Surrogate-model predictions

monoclinic HfO2 (P21/c), vacancy of Hf next to interstitial Na
functional: ML-estimated HSE06
binding energy E$_b$ (> 0 is attractive) for neutral defects: 5.92 eV

beta-gallium(III) oxide, (Mn$_\text{i}$ + Cd$_\text{Ga}$) complex
functional: ML-estimated HSE06
binding energy E$_b$ (> 0 is attractive) for Fermi level at the host's own trapped hole's level: 0.62 eV

silicon-I, (Pd$_\text{Si}$ + In$_\text{Si}$) complex
functional: surrogate HSE06
binding energy E$_b$ (> 0 is attractive) for In$_\text{Si}^{-1}$ + Pd$_\text{Si}^{0}$ → (In$_\text{Si}$-Pd$_\text{Si}$)$^{-1}$: 0.59 eV

corundum (aluminum oxide), (B$_\text{Al}$ + Ag$_\text{Al}$) complex
functional: estimated HSE06
binding energy E$_b$ (> 0 is attractive) for E$_F$ = E$_v$ + E$_g$/2: 0.53 eV

4H-silicon carbide, (C$_\text{i}$ + La$_\text{C}$) complex
functional: ML-predicted HSE06
binding energy E$_b$ (> 0 is attractive) for La$_\text{C}^{0}$ + C$_\text{i}^{+1}$ → (La$_\text{C}$-C$_\text{i}$)$^{+1}$: 2.39 eV

alpha-quartz SiO2 (P3221), P on Si's site next to interstitial Be
functional: ML-estimated HSE06
binding energy E$_b$ (> 0 is attractive) for neutral defects: 1.47 eV

wurtzite GaN (P63mc), Sr on Ga's site next to interstitial N
functional: estimated HSE06
binding energy E$_b$ (> 0 is attractive) for E$_F$ = E$_v$ + E$_g$/2: 0.8 eV